Estimated by a model fitted to DFT

Fm-3m NdSe(100) on top of Pm-3m YbIn(110) / surrogate r²SCAN+rVV10 / interface separation energy: 1.2 J m-2
Ir(111)/MgF2(100) / surrogate r²SCAN+rVV10 (remark: this method failed a lab check: a work of adhesion's change between two substrates) / work of interfacial separation per unit area: 0.4 J m-2
I4/mcm Hf2Si(211) on top of P21212 Pd7Se4(110) / surrogate r²SCAN+rVV10 / interface separation energy: 3.6 J m-2
Pm-3m FeCo(110) on top of Fm-3m Ac(110) / surrogate r²SCAN+rVV10 / interface separation energy: 2.5 J m-2
Fd-3m ZrW2(111) on top of I4/mcm TiSb2(112) / surrogate r²SCAN+rVV10 / interface separation energy: 4.1 J m-2
C2/m Pt3Si(10-1) on C2/c Ba2ZnO3(001) / surrogate r²SCAN+rVV10 (remark: this method failed a lab check: work of separation) / interface separation energy: 1.9 J m-2
Fm-3m MgO(100) on top of Fm-3m HgF2(100) / surrogate r²SCAN+rVV10 / interface separation energy: 1.2 J m-2
I4/mmm Ba2ZnN2(110) on top of P-3m1 Ho2O2Se(0001) / surrogate r²SCAN+rVV10 / interface separation energy: 0.8 J m-2
Fd-3m HfMo2(110) on top of Cmcm Gd3NbO7(100) / surrogate r²SCAN+rVV10 (remark: this method failed a lab check: work of separation) / interface separation energy: 2.9 J m-2
P6/mmm TaB2(0001) on top of P63/mmc Dy(10-11) / surrogate r²SCAN+rVV10 / interface separation energy: 4.4 J m-2
Sr(001) on PdCoO2(01−11) (delafossite structure) / surrogate r²SCAN+rVV10 (remark: this method has passed no lab check, and failed one on pairs that react) / work of interfacial separation per unit area: 2.8 J m-2
Pm-3m TbHg(100) on top of Fm-3m NdS(100) / surrogate r²SCAN+rVV10 / interface separation energy: 1.9 J m-2
I4/mcm Ta2B(001) on top of Cmcm LaRh(010) / surrogate r²SCAN+rVV10 / interface separation energy: 2.9 J m-2
Fm-3m Li2S(111) on Fm-3m PbF2(111) / surrogate r²SCAN+rVV10 / interface separation energy: 1 J m-2
Pnma Cr3C(011) on top of Cmcm ZrSi2(010) / surrogate r²SCAN+rVV10 / interface separation energy: 4.6 J m-2
CuAu(101) on WO2(111) (tugarinovite structure) / surrogate r²SCAN+rVV10 (remark: this method has passed no lab check, and failed one on pairs that react) / work of interfacial separation per unit area: 2 J m-2
Ba(110) on CaF2(110) (fluorite structure) / surrogate r²SCAN+rVV10 (remark: this method failed a lab check: a work of adhesion's change between two substrates) / work of interfacial separation per unit area: 0.4 J m-2
Ag(111) on CeO2(110) (fluorite structure) / surrogate r²SCAN+rVV10 (remark: this method failed a lab check: a work of adhesion's change between two substrates) / work of interfacial separation per unit area: 0.8 J m-2
P63/mmc V2GaC(0001) on top of Fm-3m InTe(111) / surrogate r²SCAN+rVV10 / interface separation energy: 2.6 J m-2
Pnnm CuSe2(010) on top of P6/mmm CoSn(20-21) / surrogate r²SCAN+rVV10 / interface separation energy: 1.4 J m-2
P63/mmc Os(10-10) on top of P42/mnm IrO2(100) / surrogate r²SCAN+rVV10 / interface separation energy: 3.5 J m-2
Fm-3m VH2(111) on top of Pm-3m TbHg(111) / surrogate r²SCAN+rVV10 / interface separation energy: 2.3 J m-2
P63/mmc V2GaC(0001) on Fd-3m Ti2C(100) / surrogate r²SCAN+rVV10 / interface separation energy: 4.1 J m-2
Fm-3m NbN(100) on Cmcm SnSe(111) / surrogate r²SCAN+rVV10 (remark: this method failed a lab check: work of separation) / interface separation energy: 1.2 J m-2